Approximate values: calculated results with some random noise added.

Applied to diffusion of the Al_Cd-V_Cd complex in zinc-blende CdTe (#216, q = -1), approximate r2SCAN gives the 3D migration barrier as 1.5 eV.
Applied to Zn on Al's site next to Zn on Al's site in α-Al2O3 (R-3c), approximate r2SCAN gives the lowest energy found relative to the nearest-neighbour configuration for defects 3.85 Å apart in charge state -2 as 0.0 eV.
The approximate r2SCAN number for the metastable E(+2/+1) - E_VBM of As on the N site adjacent to an interstitial F atom in wurtzite GaN (#186) (remark: the host may rearrange around As_N–F_i(+1); As_N–F_i can rearrange into a lower defect) is 0.2 eV.
Approximate r2SCAN | Na as an interstitial at the interface of GaAs on Ge(001) (1.55×10¹⁴ per cm²) | interstitial energy in the germanium interior with respect to the main interface site | about 0.07 eV
We report the approximate r2SCAN E_seg (relative to bulk In₀.₅Ga₀.₅As) for Zn in place of Al, Ga or In at the interface of In0.5Al0.5As on In0.5Ga0.5As(001) (0.72×10¹⁴ per cm²) as about 0.1 eV.
We report the approximate HSE06 E(+1/−1) - E_VBM for Sc on the Ga site adjacent to an interstitial H atom in hexagonal GaN as 2.8 eV.
